Within ML-r2SCAN+rVV10, Ag4AuBiO in I4mm is found to have an interband ε2 (1 eV) of 22.4.